| Compound | Space group | System | Theory | Remark | Result |
|---|---|---|---|---|---|
| Ir1 La10 Pt12 Y1 | R3m | - | ML-r2SCAN meta-GGA | - | r.m.s. Fermi speed 4.22 ×10⁵ m/s |
| Ca8 Cu7 F32 Pb1 | P2 | - | ML-r2SCAN+U shifted to the HSE06 gap | - | α_dir(589 nm) 0.0 per μm |
| Co4 Cu3 La3 Sn13 Zn4 | Fm-3m | - | ML-r2SCAN meta-GGA | - | imaginary part of the relative permittivity at 633 nm 27.0 |
| In1 Mo1 O6 W1 | P4_2nm | - | ML-r2SCAN+U shifted to the HSE06 gap | - | α_dir(589 nm) 4.2 per μm |
| C4H2CsS3Se4 | P21/c | - | ML-r2SCAN+rVV10 shifted to the HSE06 gap | - | direct absorption onset at α = 10 μm⁻¹ 2.49 eV |
| Ag1 Ba2 Rh1 | P6_3/mmc | - | ML-r2SCAN meta-GGA | - | interband ε2 at 3 eV 8.7 |
| Ba4 F14 Zn3 | P-62m | - | ML-r2SCAN meta-GGA | - | frequency of the highest longitudinal optical (LO) mode at the Γ point 482 cm^-1 |
| BaCa3Mo4O12 | P4/nmm | - | ML-r2SCAN+U shifted to the HSE06 gap | - | index of refraction at 589 nm 2.41 |
| Cu1 Na1 S2 | C2/m | - | ML-r2SCAN meta-GGA | - | longitudinal sound velocity vL 4.31 km s⁻¹ |
| C12H15NO | P2_1 | - | ML-HSEsol | - | estimated minimum direct energy gap 4.82 eV |
| ordered NaSn0.5Ge0.5P | Pm | - | ML-r2SCAN+rVV10 | - | hole effective mass along c 0.45 m₀ |
| B1 O9 Sm3 Te1 | P6_3 | - | ML-r2SCAN meta-GGA | 4f levels left out | slope of Eg versus pressure 32 meV/GPa |
| Mg3 Mn1 Te4 | Pmn2_1 | - | ML-r2SCAN+rVV10 and r2SCAN | - | largest thin-film piezoelectric coefficient e31,f 0.217 C m⁻² |
| Ge2 Ni3 Ti2 | R3m | - | ML-r2SCAN meta-GGA | - | N(EF) with SOC 0.488 per eV per atom |
| gallium phosphide–Al0.25Ga0.75As0.75Sb0.25 heterointerface (substrate: In0.625Al0.375As(001)) | - | - | ML-HSE06 + SOC | - | estimated bandgap of Al0.25Ga0.75As0.75Sb0.25 0.85 eV |
| ordered ErTe0.5Se0.5 | R-3m | - | ML-r2SCAN+rVV10 | - | interconnect figure of merit ρλ 26.4 ×10⁻¹⁶ Ω m² |
| B2 C2 Sr1 | Pnnm | at 300 K | ML-r2SCAN meta-GGA | - | median τ of heat-carrying phonons 5.3 ps |
| Ca1 Li1 S4 U1 | P2/m | - | ML-GW (G0W0 from r2SCAN) | - | estimated band-gap energy (incl. SOC) 1.91 eV |
| AlMn2O6 | P321 | - | ML-r2SCAN meta-GGA | - | N(EF) with SOC 0.406 per eV per atom |
| Ag2MnAlS4 | I-4 | - | ML-r2SCAN meta-GGA | - | vibrational contribution to the free energy at 200 K 11.2 meV atom⁻¹ |
| C2H4F2O6Ba2S2 | C2/c | - | ML-r2SCAN+rVV10 shifted to the HSE06 gap | - | optical anisotropy Δn (589 nm) 0.0234 |
| C14H13Cl2SrO2As | P-1 | - | ML-r2SCAN + SOC | - | conduction-band spin-splitting coefficient α 0.0000 eV Å |
| Cr1 Hf2 Mn3 | R-3m | - | ML-r2SCAN meta-GGA | - | longitudinal sound velocity vL 4.54 km s⁻¹ |
| P6/mmm ScB2(10-11) on Pnma IrGe(101) | - | - | ML-r2SCAN+rVV10 | - | Φ(ScB2) − Φ(IrGe) -1.13 eV |